Approximate values: calculated results with some random noise added.

When F on O's site next to Li on Be's site in wurtzite BeO (P63mc) is treated with approximate DFT-HSE06, the binding energy (positive if they attract) (between neutral defects) is about 8.7 eV.
The unrelaxed work of separation for a NiW/Al2O3 gate stack (remark: a learned potential made the glass), according to approximate DFT-r2SCAN, is 1.63 J/m².
Going by approximate DFT-r2SCAN, the metastable transition level above valence band (+2/+1) for the Bi_Si–Te_Si complex in Si-I should be 0.47 eV.
The approximate r2SCAN+rVV10 data give the unrelaxed work of separation for an In(101) contact to monolayer PdSe2 as about 0.95 J/m².
For a system consisting of Pd migration by the vacancy mechanism in Ni (Fm-3m, fcc, on Ni's site, paired with a vacancy of Ni), the approximate DFT-r2SCAN vacancy formation energy is 1.43 eV.
For the Be_B–Mg_B complex in zinc-blende BN, the approximate DFT-HSE06 binding energy (positive if they attract) (between neutral defects) is about 1.43 eV.
Going by approximate DFT-r2SCAN, the vacancy formation energy for Nb-vacancy-assisted migration of Nb-site Co in Nb (No. 229, bcc) should be about 3.1 eV.
Using approximate DFT-r2SCAN, we find that the segregation energy (from the interior of In0.25Ga0.75N) for P in place of N at the interface of In0.25Ga0.75N on GaN(0001) (0.71×10¹⁴ per cm²) is about -0.10 eV.
In the approximate PBE0 description of the Ge_Zr–Si_Zr complex in baddeleyite (ZrO2), the transition level above valence band (+1/0) is 1.71 eV.
For a system consisting of Ga for Si in plane 4 (site 4, with 4 Si as neighbours) at a contact of amorphous Ti0.33Si0.67 on Si, sample 2, the approximate r2SCAN (VASP, relaxed) segregation energy from the bulk is about -0.52 eV.
For P on In's site next to P on In's site in zinc-blende InP (F-43m), the binding energy (positive if they attract) (Fermi level at the conduction band's bottom) at the approximate DFT-HSE06 level of theory is about 1.2 eV.
The approximate DFT-HSE06 functional places the binding energy (positive if they attract) (between neutral defects) for Ca on Ga's site next to Ca on Ga's site in wurtzite GaN (P63mc) at about -0.33 eV.
[approximate DFT-r2SCAN] The transition level above valence band (+2/+1) for the O_F–V_Ca complex in cubic CaF2 (remark: O_F–v_Ca(+1) can rearrange into a lower defect; the host may rearrange around O_F–v_Ca(+1); O_F–v_Ca can rearrange into a lower defect) is about -0.1 eV.
Approximate DFT-r2SCAN predicts the energy relative to the main interface site (in place of Si, in the interior of Si) for Tl in place of Ge or Si at the interface of Si0.5Ge0.5 on Si(111) (1.95×10¹⁴ per cm²) (remark: the alloy is an ordered stand-in) to be 0.19 eV.
For the Ga_Hf–Ti_Hf complex in ordered Hf0.5Zr0.5O2 (No. 7, ordered alloy structure), we find the approximate DFT-r2SCAN transition level above valence band (-2/-3) to be 4.42 eV.
The approximate HSE06+SOC result for the hole barrier from the first layer into the second of the In0.75Ga0.25As0.8125P0.1875–GaAsSb (31.25% Sb) heterointerface (substrate: InP(001)) is -0.07 eV.
Going by approximate HSE06+SOC, the electron barrier from the first layer into the second for the SiSn (12.5% Sn)–SiGe (25% Ge) heterointerface (substrate: Si0.75Ge0.25(001)) should be 0.31 eV.
Going by approximate DFT-r2SCAN, the segregation energy at the deepest site for the Cu(Te) alloy at 800 K should be about -1.14 eV.
